ML-r²SCAN predicts that the neutral Cu vacancy (V_Cu) in Cu-Pt compound Cu2Pt (space group #141) (Cu-rich conditions) has a ΔEf of 1.1 eV. ML-r²SCAN predicts that MgHgO2 (space group R-3m) (remark: without LO-TO splitting) has a highest Γ-point phonon frequency of 687 1/cm. ML-r²SCAN gives copper nickel titanium oxide (Cu2NiTiO4) (space group #12) an average electron effective mass of 1.3 m_e. ML-r²SCAN predicts that an Y3La electrode on HfO2 (remark: a learned potential made the glass) has an unrelaxed work of adhesion of 3.7 J m-2.